Surrogate-model predictions

ML-estimated HSE06 run on α-quartz GeO2, substitutional Cl impurity at the O site complexed with a substitutional Y impurity at the Ge site finished: E_b (positive if bound) for E_F at the CBM = 1.04 eV